ML-HSE06 predicts that a (112) slab of KBaBiO<sub>4</sub> in I4mm (from the bulk band edges) has a valence band maximum below the vacuum level of 6.1 eV.
ML-HSE06 predicts that a (150) slab of NaMnPO<sub>4</sub> (sodium manganese(II) phosphate) in Cmcm (from the bulk band edges) has a valence band maximum below the vacuum level of 6.2 eV.
ML-r2SCAN+rVV10 gives a (010) slab of Cs<sub>4</sub>Te<sub>2</sub>Se<sub>3</sub>S in Pm (from the bulk band edges) a valence band maximum below the vacuum level of 3.7 eV.
ML-HSE06 predicts that a (0001) slab of ZnMnO<sub>3</sub> in R-3 (from the bulk band edges) has a valence band maximum below the vacuum level of 7.2 eV.
ML-r²SCAN gives the (101) surface of Na2ReO3 in C2/m (from the bulk band edges) a valence band maximum below the vacuum level of 3.0 eV.
ML-r2SCAN+rVV10 gives a (0001) slab of CsSmSe<sub>2</sub> in R-3m (from the bulk band edges) (remark: 4f levels left out) a valence band maximum below the vacuum level of 1.9 eV.
ML-HSE06 gives a (101) slab of BaSrGe in Pnma (from the bulk band edges) a valence band maximum below the vacuum level of 2.5 eV.
ML-r2SCAN+rVV10 gives a (210) slab of olivine-type Ca<sub>2</sub>GeS<sub>4</sub> (from the bulk band edges) a valence band maximum below the vacuum level of 6.4 eV.
ML-r²SCAN gives a (010) slab of BaCuSF (barium copper sulfur fluoride) in P2<sub>1</sub>2<sub>1</sub>2<sub>1</sub> (from the bulk band edges) a valence band maximum below the vacuum level of 3.5 eV.
ML-HSE06 predicts that the (230) surface of MgBeSiO4 in Pc (from the bulk band edges) has a valence band maximum below the vacuum level of 8.5 eV.
ML-r²SCAN predicts that a (31-2) slab of Ag<sub>2</sub>BaO<sub>2</sub> in C2/c (from the bulk band edges) has a valence band maximum below the vacuum level of 4.2 eV.
ML-r²SCAN gives a (001) slab of CdTi<sub>4</sub>(VO<sub>4</sub>)<sub>6</sub> in P-1 (from the bulk band edges) a valence band maximum below the vacuum level of 8.0 eV.
ML-r2SCAN+rVV10 predicts that a (210) slab of Mg<sub>2</sub>SnAs<sub>4</sub> in Pnma (from the bulk band edges) has a valence band maximum below the vacuum level of 5.0 eV.
ML-r²SCAN predicts that the (010) surface of Mg2PN3 in Cmce (from the bulk band edges) has a valence band maximum below the vacuum level of 4.3 eV.
ML-HSE06 predicts that the (03-1) surface of K3Sm(AsO4)2 in P1 (from the bulk band edges) (remark: 4f levels left out) has a valence band maximum below the vacuum level of 7.1 eV.
ML-r2SCAN+rVV10 predicts that the (130) surface of Ba2GaAlSe5 in Cmc21 (from the bulk band edges) has a valence band maximum below the vacuum level of 5.2 eV.
ML-HSE06 predicts that a (011) slab of SrAsSe<sub>3</sub> in P2<sub>1</sub>/c (from the bulk band edges) has a valence band maximum below the vacuum level of 5.8 eV.
ML-HSE06 predicts that a (010) slab of Ca<sub>2</sub>SnO<sub>4</sub> (calcium orthostannate) in Pbam (from the bulk band edges) has a valence band maximum below the vacuum level of 6.1 eV.
ML-HSE06 gives a (111) slab of Ag<sub>2</sub>TaSbO<sub>6</sub> in C2/m (from the bulk band edges) a valence band maximum below the vacuum level of 7.1 eV.
ML-HSE06 gives a (01-18) slab of BeCO<sub>3</sub> (beryllium carbonate) in R-3c (from the bulk band edges) a valence band maximum below the vacuum level of 8.8 eV.
ML-r²SCAN predicts that a (100) slab of BaNi<sub>3</sub>Se<sub>4</sub> in P2<sub>1</sub>/m (from the bulk band edges) has a valence band maximum below the vacuum level of 4.4 eV.
ML-r²SCAN predicts that the (001) surface of Na4PbO4 in P-1 (from the bulk band edges) has a valence band maximum below the vacuum level of 4.7 eV.
ML-r²SCAN predicts that a (010) slab of PtGeS in Pca2<sub>1</sub> (from the bulk band edges) has a valence band maximum below the vacuum level of 6.1 eV.
ML-HSE06 gives the (01-12) surface of Na4ScRh3O8 in R-3m (from the bulk band edges) a valence band maximum below the vacuum level of 4.5 eV.
ML-HSE06 predicts that the (010) surface of AsN2H in P212121 (from the bulk band edges) has a valence band maximum below the vacuum level of 6.9 eV.
ML-r2SCAN+rVV10 predicts that the (111) surface of TlZnAsS3 in Cmce (from the bulk band edges) has a valence band maximum below the vacuum level of 5.6 eV.
ML-r2SCAN+rVV10 gives a (11-2) slab of CuNi(BN)<sub>4</sub>·5H<sub>2</sub>O in C2/m (from the bulk band edges) a valence band maximum below the vacuum level of 5.4 eV.
ML-HSE06 predicts that a (110) slab of Sr<sub>5</sub>Ta<sub>2</sub>O<sub>10</sub> in P2<sub>1</sub> (from the bulk band edges) has a valence band maximum below the vacuum level of 5.3 eV.
ML-HSE06 predicts that a (100) slab of KRaGdWO<sub>6</sub> in F-43m (from the bulk band edges) has a valence band maximum below the vacuum level of 5.1 eV.
ML-HSE06 gives the (001) surface of K2NiGe2F12·6H2O in P21/c (from the bulk band edges) a valence band maximum below the vacuum level of 8.5 eV.
ML-HSE06 predicts that a (100) slab of Cu<sub>2</sub>(AsO<sub>4</sub>)Br in P2<sub>1</sub>/m (from the bulk band edges) has a valence band maximum below the vacuum level of 7.7 eV.
ML-r²SCAN predicts that a (010) slab of Ca<sub>2</sub>ZnWS<sub>6</sub> in P2<sub>1</sub>/c (from the bulk band edges) has a valence band maximum below the vacuum level of 6.1 eV.